Machine-learning estimates, not calculations

Q: What does estimated hybrid DFT (HSE06) give for the vacancy-Li pair (Va_Si–Li_i) in 3C-silicon carbide (remark: shallow levels aren't counted)?
A: The transition level above valence band (+1/0) is 0.39 eV.

Task: estimate the ML-predicted hybrid DFT (HSE06) result for the Se-Co pair (Se_Si–Co_i) in silicon (remark: shallow levels aren't counted).
Answer: transition level above valence band (+2/+1) 0.12 eV

Q: What does ML-estimated hybrid DFT (HSE06) give for the As-C pair (As_Ce–C_Ce) in cubic cerium(IV) oxide (remark: shallow levels aren't counted)?
A: The transition level above valence band (+6/+5) is 0 eV.

Task: estimate the ML-hybrid DFT (HSE06) result for the N-Sn pair (N_O–Sn_Al) in alpha-aluminium oxide [No. 167] (remark: shallow levels aren't counted).
Answer: transition level above valence band (+4/+2) 0.52 eV

Q: What does ML-hybrid DFT (HSE06) give for the C-K pair (C_i–K_i) in cubic diamond (carbon) (remark: shallow levels aren't counted)?
A: The transition level above valence band (0/-1) is 3.58 eV.

Q: What does ML-hybrid DFT (HSE06) give for the S-C pair (S_O–C_i) in α-quartz germanium oxide [No. 152] (remark: shallow levels aren't counted)?
A: The transition level above valence band (+1/0) is 3.17 eV.

Task: estimate the ML-predicted hybrid DFT (HSE06) result for Ga on Zr's site next to interstitial K in monoclinic ZrO2 [P21/c] (remark: shallow levels aren't counted).
Answer: transition level above valence band (+1/0) 0.58 eV

Q: What does ML-estimated hybrid DFT (HSE06) give for the Ge-Mn pair (Ge_Ga–Mn_Ga) in gallium(III) nitride (remark: shallow levels aren't counted)?
A: The transition level above valence band (+2/+1) is 0.41 eV.